Crystal  Symmetry  Case  Theory  Remark  Result
Al₀.₁₂₅Ga₀.₈₇₅As/In₀.₃₁₂₅Al₀.₅Ga₀.₁₈₇₅As₀.₂₅P₀.₇₅ heterojunction, strained to GaAs (001)  -  -  ML-HSE06 + SOC  this method failed a lab check  conduction band offset ΔEc (positive if lower in Al₀.₁₂₅Ga₀.₈₇₅As) 0.08 eV
orthorhombic ZnGa₂O(SeO₃)₃  No. 53  neutral gallium vacancy defect, under gallium-rich conditions  ML-r2SCAN meta-GGA  -  energy of formation 8.18 eV